Surrogate-model predictions

Within estimated HSE06, the 1NN complex of the C_La substitutional defect with the O interstitial in hexagonal La2O3 (P-3m1) (remark: shallow levels aren't counted) is found to have a location of ε(-1/-3) above the valence band edge of 4.27 eV.

Within ML-predicted HSE06, a complex of Si at a N site and an extra, interstitial Be atom in β-Si3N4 is found to have a binding energy for Si_N(-1) + Be_i(+2) → Si_N–Be_i(+1) of 2.84 eV.

Within surrogate HSE06, a Li_i interstitial beside a N vacancy in wurtzite GaN (remark: shallow levels aren't counted) is found to have a +2/+1 ionization level above the VBM of 2.38 eV.

A complex of As replacing a Si atom and In at a Si site in 4H-SiC was studied in estimated HSE06, where its binding energy in the neutral charge state equals 3.21 eV.

A P-for-O substitution paired with vanadium in an interstitial position in c-In2O3 was studied in estimated HSE06 hybrid DFT, where its binding energy ((P_O–vanadium_i)^•••• formed from P_O^• + vanadium_i^•••, isolated defects minus complex) equals -0.39 eV.

As on Hf's site next to Zr on Hf's site in monoclinic HfO2 was studied in ML-estimated HSE06, where its association energy for As_Hf(+1) + Zr_Hf(0) → As_Hf–Zr_Hf(+1) equals 0.04 eV.

Within ML-predicted HSE06, an extra, interstitial O atom beside a Lu_Ga substitution in β-Ga2O3 (remark: shallow levels aren't counted) is found to have a 0/-2 level, VBM-referenced of 3 eV.

Within ML-HSE06, Bi replacing a C atom next to a C atom at an interstitial site in diamond is found to have a binding energy (Fermi level at the valence band's top) of 1.08 eV.

Within surrogate HSE06, a single Zn atom replacing Ge directly beside a single C atom replacing Ge in diamond-cubic Ge (Fd-3m) is found to have a binding energy, neutral complex from neutral partners of 0.4 eV.

I substituting for O and W at a site normally held by Hf side by side in hafnon, HfSiO4 was studied in ML-predicted HSE06, where its binding energy (positive if they attract) (I_O(+1) + W_Hf(+2) → I_O–W_Hf(+3)) equals -0.26 eV.

Within ML-estimated HSE06, a Mg_Zr substitution next to a Si_O substitution in monoclinic ZrO2 (P21/c) (remark: shallow levels aren't counted) is found to have a transition level below conduction band (+6/+4) of 4.51 eV.

Within ML-r2SCAN, interstitial Cu [+2] in HfZrO4 (Pc) (ordered ferroelectric) is found to have a migration barrier of 1.68 eV.

Vacancy-mediated Cu_Si (V_Si partner) in NiSi (Pnma) (orthorhombic) was studied in surrogate r2SCAN, where its hopping barrier for long-range diffusion equals 1.63 eV.

A nearest-neighbor pair of Ni at a Ga site and Fe at a Ga site in zinc-blende GaAs (F-43m) was studied in ML-predicted HSE06 (remark: shallow levels aren't counted), where its energy of the -1/-2 transition above the valence band top equals 0.76 eV.

Within ML-predicted HSE06, the Be_Si substitutional defect paired with As substituting for Si at nearest-neighbour distance in alpha-quartz SiO2 (P3221) is found to have a pair binding energy (As_Si(+1) + Be_Si(0) → As_Si–Be_Si(+1)) of 0.58 eV.

The Li_Zn substitutional defect in the first coordination shell of the Ti_Zn substitutional defect in B4 ZnO was studied in ML-estimated HSE06, where its binding energy for E_F pinned at mid-gap equals 1.12 eV.

A nearest-neighbor pair of a Cl_i interstitial and a Ti atom occupying an Y site in C-type Y2O3 was studied in ML-estimated HSE06 (remark: shallow levels aren't counted), where its thermodynamic charge transition level (+2/+1) from the valence band equals 1.84 eV.

Within estimated r2SCAN, the Mn interstitial with charge +2 in Si2N2O (Cmc21) (orthorhombic) is found to have an activation energy for migration of 0.5 eV.

S hopping via vacancies in Y3Al5O12 (Ia-3d) (garnet, on O's site, paired with a vacancy of O, charge +2) was studied in ML-HSE06, where its rate-limiting migration barrier equals 1.76 eV.

A complex of a B_Al substitution and a Cl_i interstitial in 2H-AlN was studied in ML-predicted HSE06, where its binding energy for E_F pinned at the conduction band's bottom equals 1.1 eV.

Gallium substituting for antimony next to magnesium in place of one gallium atom in zinc-blende GaSb was studied in ML-HSE06, where its binding energy of the pair in charge state -3 equals -0.57 eV.

Within estimated HSE06, the As_In-Y_In pair in zinc-blende InP (F-43m) is found to have a neutral-state association energy of 0.22 eV.

F on interstitial sites in Ir (fcc) was studied in ML-r2SCAN, where its kinetic barrier to long-range diffusion equals 0.55 eV.

Ti on the Mg site paired with interstitial Li in MgO (Fm-3m) was studied in ML-predicted HSE06, where its complex binding energy, Ti_Mg(+2) + Li_i(+1) → Ti_Mg–Li_i(+3) equals -0.82 eV.

Be on Zr's site next to K on Si's site in zircon, ZrSiO4 was studied in ML-HSE06, where its binding energy (attraction positive) for Be_Zr(-2) + K_Si(+1) → Be_Zr–K_Si(-1) equals 2.96 eV.

Within estimated HSE06, a complex of a single Fe atom replacing Al and C substituting for Al at nearest-neighbour separation in α-Al2O3 is found to have a pair binding energy (C_Al(-3) + Fe_Al(-2) → C_Al–Fe_Al(-5)) of 0.77 eV.

Within ML-r2SCAN, P(i) in the +1 charge state in GeO2 (rutile) is found to have a kinetic barrier to long-range diffusion of 1.66 eV.

Interstitial Hf atoms, q = +4 in CaF2 (fluorite-type) was studied in surrogate r2SCAN, where its migration barrier equals 2.94 eV.

Within ML-HSE06, Si at a Zn site paired with a missing Se atom in zinc-blende ZnSe (F-43m) (remark: shallow levels aren't counted) is found to have a thermodynamic charge transition level (+4/+2) from the valence band of 0.45 eV.

Within ML-estimated HSE06, interstitial Cl next to interstitial Cu in silicon is found to have a binding energy (attraction positive) for Cl_i(0) + Cu_i(0) → Cl_i–Cu_i(0) of 0.88 eV.

Within ML-estimated HSE06, the C_Al-Na_i complex in zinc-blende AlAs is found to have a binding energy for E_F pinned at mid-gap of -0.28 eV.

Within estimated r2SCAN, Si atom at an interstitial site carrying total charge +4 in ZnTe (F-43m) (zinc-blende) is found to have a migration barrier of 1.49 eV.